{"compound": "cubic Cs₇AgPb₈", "space_group": "Pa-3", "method": "ML-r2SCANh", "E_form [eV per atom]": -0.33}
{"compound": "3C-Ag", "system": "Cr as a dilute alloying solute", "method": "ML-DFT (r2SCAN)", "solution energy E_sol (elemental solute reference) [eV]": 0.70}
{"compound": "orthorhombic BaCe₃Cu", "space_group": "Pbcm", "system": "(102) facet", "method": "ML-DFT (r2SCAN)", "surface energy σ [J m-2]": 0.68}
{"compound": "La₂O₃–SiO₂ glass (37.9 mol% La₂O₃, 62.1 mol% SiO₂)", "method": "an ML model of a learned potential", "mass per unit volume [g/cc]": 4.79}
{"compound": "Ca3Y3N5", "space_group": "P-1", "system": "(-111) surface", "method": "ML-DFT (r2SCAN)", "surface energy σ [J m-2]": 0.93}
{"compound": "tetragonal Al₂Si₂SbAs", "space_group": "I4", "system": "point defect Al_As", "method": "ML-hybrid DFT (HSE06)", "remark": "further charges may be stable", "charge-state transition level (1+/0) referenced to the VBM [eV]": 0.28}
{"compound": "Sb (0001) bonded to HfSi₂ (111)", "method": "ML-r2SCAN+rVV10", "remark": "this method failed a lab check", "reversible work per unit area to separate the interface into two free surfaces [J m-2]": 0.72}
{"compound": "monoclinic Ca₄UTa₄Bi₄S₅O₁₈", "space_group": "Cm", "method": "ML-DFT (r2SCAN)", "r2SCAN-BTE orientationally averaged lattice thermal conductivity at 300 K in the isotopically pure limit [W m-1 K-1]": 1.85}
{"compound": "Cs6Rb3Na2As5", "space_group": "Pc", "method": "ML-DFT (r2SCAN)", "electron effective mass [m_0]": 0.69}
{"compound": "I4mm Pb₂ZrTiO₆ (100) [perovskite (110)]/P6₃/mmc BN (0001)", "method": "ML-r2SCAN+rVV10 with HSE06 band edges", "valence band lineup (Pb₂ZrTiO₆ measured from BN) [eV]": 0.04}
{"compound": "orthorhombic Sr₂Rh₃", "space_group": "Immm", "method": "ML-DFT (r2SCAN)", "shear modulus [GPa]": 33.6}
{"compound": "tetragonal Tm₄SiGeO₁₀", "space_group": "P-4m2", "system": "temperature: 300", "method": "ML-DFT (r2SCAN)", "r2SCAN-BTE orientationally averaged lattice thermal conductivity at 300 K in the isotopically pure limit [W m-1 K-1]": 3.5}